Estimates, from a fitted model

For each compound: ML-estimated thermal conductivity [W/(m K)]; ML-estimated highest Γ-point phonon frequency [cm-1]; ML-estimated formation enthalpy [eV/atom]; ML-estimated bulk modulus B [GPa]
Ag2Nb3Se4IO16 = 1.3 933 -1.56 48.0
GaNdS3 (space group Pnma, #62) = 1.4 377 -1.67 77
Fe5O16Rb2Y5 = 4.4 680 -2.75 145
BiS0.5Se0.5I = 0.58 265 -0.38 23.4
KTe2 = 0.8 170 -0.62 15.4
CsMn2O3 = 2.4 570 -1.96 60
Cd0.18Hg0.82Te = 0.9 153 -0.21 42.4
Zr2C0.552N0.368 = 21 582 -1.00 156
Na4Fe3Mo2O11 = 2.1 843 -1.93 70
SiTe3Ga = 1.1 504 -0.30 32.9
Ru7Rb2 = 18 281 0.36 90
SnCu3Ge7 = 23 244 0.02 84
CuCo1.8Sn0.2S4 = 4.2 394 -0.51 108
PdTlTbSe3 = 0.9 216 -1.09 40.2
V2YbNaO7 = 2.5 984 -2.83 76
Sb0.05As0.95 = 3.6 257 0.00 41.5
SnNiNb = 6.7 250 -0.29 147
LaCuIn4 = 30 177 -0.40 63
Cd2YbP2 = 3.3 263 -0.70 67
PdBr = 8 239 -0.36 32.1
CaCuSO = 2.9 609 -1.68 65
SnCuS2 (space group Fm-3m, #225) = 5.6 292 -0.43 55
Ca2.88Fe0.09Mn0.03Ga0.6In1.4Ge3O12 = 3.0 834 -2.46 132
K3Y3Zn2Mo6O26 = 1.9 933 -2.44 52